Approximate values from a learned model for materials that may not exist (not calculations)

Crystal & Space group & Case & Functional & Surface energy [J/m²] \\
\hline
monoclinic Fe$_{3}$Co$_{2}$Ge$_{4}$B$_{4}$Ru$_{7}$ & No. 8 & (100) surface plane & ML-r²SCAN & 1.8 \\
monoclinic aluminium orthophosphate (AlPO$_{4}$) & No. 3 & (10-1) surface plane & ML-r²SCAN & 1.0 \\
Li2I3 & C2/m & (101) surface & ML-r²SCAN & 0.1 \\
tetragonal GaNi$_{2}$Rb & No. 123 & (110) surface plane & ML-r2SCAN+rVV10 & 0.6 \\
rhombohedral WBiO$_{2}$ & No. 166 & (01-12) surface plane & ML-r2SCAN+U & 0.7 \\
orthorhombic RhLiCs$_{2}$H$_{6}$ & No. 18 & (010) surface plane & ML-r²SCAN & 0.2 \\
monoclinic ZnBaP$_{3}$Se$_{14}$ & No. 15 & (10-1) surface plane & ML-r2SCAN+rVV10 & 0.2 \\
cubic LaReSc$_{2}$ & No. 225 & (111) surface plane & ML-r²SCAN & 0.9 \\